ML-r²SCAN predicts that Na₄SrSi₃O₉ [P-1] has a vibrational Helmholtz energy A_vib at 600 K of -35 meV per atom.
ML-r2SCAN+U predicts that AlVPO₆ [P4₂nm] has a vibrational Helmholtz energy A_vib at 600 K of 24 meV per atom.
ML-r²SCAN gives Ho₂Mg [Cmcm] a vibrational Helmholtz energy A_vib at 600 K of -220 meV per atom.
ML-r2SCAN+rVV10 predicts that Sc₂S₃ [P2₁/m] has a vibrational Helmholtz energy A_vib at 600 K of -104 meV per atom.
ML-r²SCAN gives HgLa₄O₇ [C2/c] a vibrational Helmholtz energy A_vib at 600 K of -108 meV per atom.
ML-r²SCAN predicts that Ag₂MnCO₂F₆ [C2/m] has a vibrational Helmholtz energy A_vib at 600 K of -95 meV per atom.
ML-r²SCAN gives RbMg₄As₃ [P4/mmm] a vibrational Helmholtz energy A_vib at 600 K of -160 meV per atom.
ML-r²SCAN predicts that Y2CoScS6 [P21/c] has a vibrational Helmholtz energy A_vib at 600 K of -114 meV per atom.
ML-r²SCAN predicts that ZrTiN2 [P4/mmm] has a vibrational Helmholtz energy A_vib at 600 K of -44 meV per atom.
ML-r2SCAN+U gives Sr₃CaMnTi₃O₁₂ [Pma2] a vibrational Helmholtz energy A_vib at 600 K of -57 meV per atom.
ML-r2SCAN+rVV10 predicts that In2AlAs3 [I-4m2] has a vibrational Helmholtz energy A_vib at 600 K of -160 meV per atom.
ML-r2SCAN+rVV10 gives AlAg₅Sb₆Pb₃S₁₆ [Pma2] a vibrational Helmholtz energy A_vib at 600 K of -185 meV per atom.
ML-r²SCAN gives La₂V₂N₅ [C2/m] a vibrational Helmholtz energy A_vib at 600 K of -53 meV per atom.
ML-r2SCAN+rVV10 gives Cu₂CdIn₂Se₅ [Cm] a vibrational Helmholtz energy A_vib at 600 K of -202 meV per atom.
ML-r²SCAN gives Y₂ZnPdO₆ [R-3] a vibrational Helmholtz energy A_vib at 600 K of -61 meV per atom.
ML-r²SCAN gives MgLu2O4 [Pnma] a vibrational Helmholtz energy A_vib at 600 K of -67 meV per atom.
ML-r²SCAN gives LaBiO₂Te [I4mm] a vibrational Helmholtz energy A_vib at 600 K of -160 meV per atom.
ML-r2SCAN+rVV10 predicts that Zn₃OS₂ [P-3m1] has a vibrational Helmholtz energy A_vib at 600 K of -125 meV per atom.
ML-r2SCAN+rVV10 gives NaBi2 [P6/mmm] a vibrational Helmholtz energy A_vib at 600 K of -283 meV per atom.
ML-r2SCAN+rVV10 predicts that Sb4Te3SeS2 [P-1] has a vibrational Helmholtz energy A_vib at 600 K of -226 meV per atom.
ML-r²SCAN predicts that Cs3Al6H12Se4Br [P63mc] has a vibrational Helmholtz energy A_vib at 600 K of -18 meV per atom.
ML-r²SCAN gives Cr2NbS4 [C2/m] a vibrational Helmholtz energy A_vib at 600 K of -93 meV per atom.
ML-r²SCAN gives BeCO₃ [R-3c] a vibrational Helmholtz energy A_vib at 600 K of 63 meV per atom.
ML-r²SCAN gives Nb₃InCu₂Te₂O₁₆ [Cm] a vibrational Helmholtz energy A_vib at 600 K of -53 meV per atom.